Estimated by a model fitted to DFT

Calculations on Tb(10-11)/hexagonal BN(0001) with surrogate r2SCAN+rVV10 (remark: this method failed a lab check: work of separation) yield a work of separation of 0.62 J/m².
With surrogate r2SCAN+rVV10, we obtain for P21/c As2S3(010) on F-43m TiNiSn(110) a work of separation of 1.84 J/m².
With surrogate r2SCAN+rVV10, we obtain for Bi2SiO5(100)/AlP(100) a work of separation of 2.92 J/m².
With surrogate r2SCAN+rVV10, we obtain for SiS2(010)/Pb2ZrTiO6(100) [perovskite (110)] a work of separation of 0.31 J/m².
Calculations on ZnGa2O4(111)/La2O2S(0001) with surrogate r2SCAN+rVV10 yield a work of separation of 1.63 J/m².
Calculations on Ta5N6(0001)/NaI(110) with surrogate r2SCAN+rVV10 (remark: this method failed a lab check: work of separation) yield a work of separation of 0.95 J/m².
With surrogate r2SCAN+rVV10, we obtain for R-3m PdCoO2(01-12) on R-3m YOF(0001) (remark: this method failed a lab check: work of separation) a work of separation of 0.6 J/m².
With surrogate r2SCAN+rVV10, we obtain for Pnnm RuAs2(010) on Pm-3m SrTiO3(100) a work of separation of 0.55 J/m².
With surrogate r2SCAN+rVV10, we obtain for In(001)/LaMg(100) a work of separation of 2.05 J/m².
With surrogate r2SCAN+rVV10, we obtain for P-3m1 Ta2C(10-10) on P-3m1 PtSe2(0001) a work of separation of 2.78 J/m².
Calculations on LiC(011)/Be2C(111) with surrogate r2SCAN+rVV10 yield a work of separation of 0.7 J/m².
With surrogate r2SCAN+rVV10, we obtain for P6/mmm YCu5(10-10) on Pmc21 AlGaN2(100) [wurtzite (11-20)] (remark: this method failed a lab check: work of separation) a work of separation of 2.32 J/m².
Calculations on P6/mmm MgB2(0001) on P6/mmm TiB2(0001) with surrogate r2SCAN+rVV10 yield a work of separation of 9.29 J/m².
Calculations on Pm-3m SrMg(100) on R-3 CaSnO3(10-14) with surrogate r2SCAN+rVV10 (remark: this method failed a lab check: work of separation) yield a work of separation of 2.06 J/m².
With surrogate r2SCAN+rVV10, we obtain for HfW2(111)/Ta4AlC3(0001) a work of separation of 6.42 J/m².
Calculations on TeO3(01-12)/TlInTe2(110) with surrogate r2SCAN+rVV10 yield a work of separation of 1.51 J/m².